Read every value below as a machine-learned estimate of what the stated method would give, not as a calculation or measurement. Some random noise has been added.

If you need the segregation energy (energy change on moving the dopant from inside the semiconductor to its most stable interface site) for the S-on-Si substitution at the interface of SiGe(001) with an overlayer of NiSi2 (remark: an idealized interface), ML-predicted r2SCAN gives about -1.6 eV.
For the RuO2/Ge(001) interface with an interstitial H atom (remark: an idealized interface), ML-predicted r2SCAN gives the interfacial dopant segregation energy as about -2.0 eV.
The entry for an extra W atom between lattice sites at the interface between IrGe and Ge(110) (remark: an idealized interface) records the ML-predicted r2SCAN best-site segregation energy as -3.4 eV.
Result for the B_i defect at the interface between WGe2 (MoSi2 type) and Si(001) (remark: an idealized interface), ML-predicted r2SCAN level, best-site segregation energy: -3.69 eV.
Density functional theory with ML-predicted r2SCAN puts the best-site segregation energy (interface minus semiconductor interior) for the Cl interstitial at the buried interface of Hf2Si (CuAl2 type)-covered SiGe(001) (remark: an idealized interface) at about -2.97 eV.
